Estimated by a model fitted to DFT

According to ML-predicted HSE06, the Ag_Hf-Na_Hf complex in polar orthorhombic HfO2 (remark: shallow levels aren't counted) has an energy of the -4/-5 transition above the valence band top of 2.37 eV.
According to ML-HSE06, C on O's site next to Sc on Si's site in α-quartz SiO2 in P3221 (remark: shallow levels aren't counted) has a +3/+1 charge-state transition energy above the VBM of 1.71 eV.
According to estimated HSE06, a single Ti atom replacing Al with an interstitial Cr atom as its nearest neighbour in α-Al2O3 (remark: shallow levels aren't counted) has a transition level above valence band (+3/+2) of 2.75 eV.
According to ML-predicted HSE06, Te substituting for O next to the C_i defect in HfZrO4 in Pc (an ordered alloy) (remark: shallow levels aren't counted) has a ε(+6/+4) referenced to the valence band edge of 1.28 eV.